Estimates, from a fitted model

Bear in mind that NiAsAu has an ML-estimated hardness of 130 HV. Bear in mind that Ni0.97S0.03Sb has an ML-estimated hardness of 657 HV. Bear in mind that ScS₃ has an ML-estimated hardness of 320 HV.